ML estimates for known or invented materials (not simulated directly)

ML-HSE06 gives Ca3Cu2O4F2 (F-43m) a refraction index of 1.88.
ML-HSE06 predicts that SrMoWO6 (C2) has a refraction index of 2.07.
ML-PBEsol+U gives barium manganese fluoride (Cmc21) a refraction index of 1.576.
ML-r²SCANh, of the electrons alone, at long wavelengths predicts that Hg6Cd2HfTi7O24 (R3) has a refraction index of 2.42.
ML-HSE06 predicts that SrCa5Mg3V4F26 (P21/c) has a refraction index of 1.465.
ML-HSE06, of the electrons alone, at long wavelengths gives Rb3As4OBr6F7 (P1) a refraction index of 1.651.
ML-r²SCAN and r²SCAN+rVV10 gives In4S3 (P-43n) a refraction index of 3.23.
ML-HSE06 gives Ag3VSe3S (R3m) a refraction index of 2.34.
ML-HSE06 predicts that TbWO4 (I4122) has a refraction index of 2.11.
ML-HSE06 predicts that GeVF4 (Pmn21) has a refraction index of 1.655.
ML-r²SCAN+rVV10 and PBEsol+U gives Fe2C4S3N4O (P1) a refraction index of 2.21.
ML-r²SCAN and r²SCAN+rVV10 gives RbHoO2 (R-3m) a refraction index of 1.87.
ML-r2SCAN predicts that Hf(WO4)2 (Pnma) has a refraction index of 1.84.
ML-HSE06 predicts that Li2SrSnS4 (I-42m) has a refraction index of 2.13.
ML-r²SCAN+rVV10 and HSE06 gives LaBiCdO2F4 (I4mm) a refraction index of 1.87.
ML-r2SCAN gives CeFe8Bi4O20 (Cm) a refraction index of 2.53.
ML-r2SCAN gives Cs2RuO3 (P-62c) a refraction index of 1.78.
ML-HSE06 predicts that NaInSe2 (R-3m) has a refraction index of 2.50.
ML-HSEsol, of the electrons alone, at long wavelengths predicts that Eu3(BO3)2 (C2/c) has a refraction index of 1.86.
ML-r²SCAN and r²SCAN+rVV10 gives Ag2ZnSnSe2S2 (C2) a refraction index of 2.79.
ML-r²SCANh, of the electrons alone, at long wavelengths gives rubidium hexatitanate (P-1) a refraction index of 2.09.
ML-HSE06 gives MnAt2 (P-3m1) a refraction index of 2.28.
ML-HSE06 gives Ca2FeTaO6 (I4/m) a refraction index of 2.13.
ML-HSE06 gives Na3Li2PuO6 (C2/m) a refraction index of 1.88.